Surrogate-model predictions

With surrogate HSE06 hybrid DFT, we obtain for a N interstitial paired with Re on the Al site ($\mathrm{N_{i}}$–$\mathrm{Re_{Al}}$) in wurtzite aluminum nitride a pairing energy for $\mathrm{Re_{Al}}^{••}$ + $\mathrm{N_{i}}^{•}$ → ($\mathrm{Re_{Al}}$-$\mathrm{N_{i}}$)$^{•••}$ (positive = bound) of -0.57 eV.
With ML-predicted HSE06 hybrid DFT, we obtain for a N interstitial paired with Ca on the Ga site ($\mathrm{N_{i}}$–$\mathrm{Ca_{Ga}}$) in wurtzite gallium nitride a pairing energy for $\mathrm{Ca_{Ga}}^{×}$ + $\mathrm{N_{i}}^{•}$ → ($\mathrm{Ca_{Ga}}$-$\mathrm{N_{i}}$)$^{•}$ (positive = bound) of 1.38 eV.
Calculations on C on the P site paired with C on the In site ($\mathrm{C_{P}}$–$\mathrm{C_{In}}$) in zinc-blende indium phosphide with surrogate HSE06 hybrid DFT yield a pairing energy for n-type limit, E$_F$ = E$_c$ (positive = bound) of 0.7 eV.
Calculations on a Mn interstitial defect paired with Al on the Ga site ($\mathrm{Mn_{i}}$–$\mathrm{Al_{Ga}}$) in β-gallium oxide (C2/m) with surrogate HSE06 hybrid DFT (remark: shallow levels aren't counted) yield a charge-state transition level (1+/2+) referenced to the VBM of 2.65 eV.
With ML-HSE06 hybrid DFT, we obtain for W on the Zr site paired with N on the O site ($\mathrm{W_{Zr}}$–$\mathrm{N_{O}}$) in monoclinic zirconia a pairing energy for neutral defects (positive = bound) of 2.73 eV.
Calculations on F migration by the vacancy mechanism in ZnSe (F-43m) (zinc-blende, on Se's site, paired with a vacancy of Se, charge +1) with surrogate r2SCAN meta-GGA yield a migration barrier of 2.2 eV.
With estimated HSE06 hybrid DFT, we obtain for Si on the N site paired with Sb on the Si site ($\mathrm{Si_{N}}$–$\mathrm{Sb_{Si}}$) in beta-silicon nitride a pairing energy for n-type limit, E$_F$ = E$_c$ (positive = bound) of 1.56 eV.
With surrogate HSE06 hybrid DFT, we obtain for I on the O site paired with Al on the In site ($\mathrm{I_{O}}$–$\mathrm{Al_{In}}$) in bixbyite indium oxide (Ia$\bar{3}$) a pairing energy for n-type limit, E$_F$ = E$_c$ (positive = bound) of 0.62 eV.
Calculations on Te on the C site paired with Ga on the Si site ($\mathrm{Te_{C}}$–$\mathrm{Ga_{Si}}$) in 3C-silicon carbide with estimated HSE06 hybrid DFT yield a pairing energy for $\mathrm{Ga_{Si}}$′ + $\mathrm{Te_{C}}^{••}$ → ($\mathrm{Ga_{Si}}$-$\mathrm{Te_{C}}$)$^{•}$ (positive = bound) of 1.26 eV.
Calculations on Zn on Ti's site next to interstitial H in anatase TiO2 (I41/amd) with ML-HSE06 hybrid DFT yield a pairing energy for E$_F$ = E$_v$ + E$_g$/2 (positive = bound) of 0.45 eV.
Calculations on a Ni interstitial defect paired with Si on the Cu site ($\mathrm{Ni_{i}}$–$\mathrm{Si_{Cu}}$) in cuprite cuprous oxide with estimated HSE06 hybrid DFT (remark: shallow levels aren't counted) yield a charge-state transition level (0/1+) referenced to the VBM of 1.25 eV.
Calculations on Fe on Ga's site next to a vacancy of O in InGaZnO4 (P2/m) (an ordered alloy) with ML-estimated HSE06 hybrid DFT yield a pairing energy for $\mathrm{Fe_{Ga}}^{×}$ + $\mathrm{Va_{O}}^{•}$ → ($\mathrm{Fe_{Ga}}$-$\mathrm{Va_{O}}$)$^{•}$ (positive = bound) of 0.95 eV.
Calculations on N migration by the interstitial mechanism in CdTe (F-43m) (zinc-blende, charge 0) with surrogate HSE06 hybrid DFT yield a migration barrier of 0.93 eV.
With ML-predicted HSE06 hybrid DFT, we obtain for Ag on Sn's site next to interstitial Cr in alpha-SnO (P4/nmm) (remark: shallow levels aren't counted) a charge-state transition level (1+/2+) referenced to the VBM of 0.41 eV.
With surrogate HSE06 hybrid DFT, we obtain for Cl on O's site next to Sc on Al's site in alpha-Al2O3 (R-3c) (remark: shallow levels aren't counted) a charge-state transition level (2−/1−) referenced to the VBM of 7.95 eV.
Calculations on a Ni interstitial defect paired with a Li interstitial defect ($\mathrm{Ni_{i}}$–$\mathrm{Li_{i}}$) in baddeleyite-type hafnium oxide with ML-estimated HSE06 hybrid DFT yield a pairing energy for $\mathrm{Li_{i}}^{•}$ + $\mathrm{Ni_{i}}^{••}$ → ($\mathrm{Li_{i}}$-$\mathrm{Ni_{i}}$)$^{•••}$ (positive = bound) of -0.27 eV.
With surrogate HSE06 hybrid DFT, we obtain for Ga on the O site paired with Al on the Ti site ($\mathrm{Ga_{O}}$–$\mathrm{Al_{Ti}}$) in tetragonal strontium titanate (I4/mcm) a pairing energy for Fermi level at the host's own trapped hole's level (positive = bound) of 0.86 eV.
Calculations on Ta on the Ge site paired with As on the Ge site ($\mathrm{Ta_{Ge}}$–$\mathrm{As_{Ge}}$) in rutile germanium dioxide (P4$_2$/mnm) with estimated HSE06 hybrid DFT (remark: shallow levels aren't counted) yield a charge-state transition level (0/2+) referenced to the VBM of 3.01 eV.
With ML-HSE06 hybrid DFT, we obtain for Zn on the Si site paired with Ga on the Si site ($\mathrm{Zn_{Si}}$–$\mathrm{Ga_{Si}}$) in low quartz (silica) a pairing energy for p-type limit, E$_F$ = E$_v$ (positive = bound) of 0.97 eV.
With ML-r2SCAN meta-GGA, we obtain for C migration by the interstitial mechanism in Y3Al5O12 (Ia-3d) (garnet, charge 0) a migration barrier of 1.47 eV.
With ML-estimated r2SCAN meta-GGA, we obtain for Sb migration by the interstitial mechanism in Si (Fd-3m) (diamond-cubic, charge -1) a migration barrier of 0.83 eV.
With ML-predicted HSE06 hybrid DFT, we obtain for Li on the Zr site paired with As on the Zr site ($\mathrm{Li_{Zr}}$–$\mathrm{As_{Zr}}$) in monoclinic ordered Hf$_{0.5}$Zr$_{0.5}$O$_2$ (Pc) (atomically ordered alloy) a pairing energy for n-type limit, E$_F$ = E$_c$ (positive = bound) of -0.77 eV.
Calculations on a H interstitial defect paired with a Be interstitial defect ($\mathrm{H_{i}}$–$\mathrm{Be_{i}}$) in 2H-molybdenum disulfide (P6$_3$/mmc) with estimated HSE06 hybrid DFT (remark: shallow levels aren't counted) yield a charge-state transition level (0/1+) referenced to the VBM of 1.34 eV.
With surrogate HSE06 hybrid DFT, we obtain for Y-site Sr adjacent to Y-site Mn in C-type yttrium(III) oxide a pairing energy for $\mathrm{Mn_{Y}}$′′ + $\mathrm{Sr_{Y}}$′ → ($\mathrm{Mn_{Y}}$-$\mathrm{Sr_{Y}}$)′′′ (positive = bound) of -0.34 eV.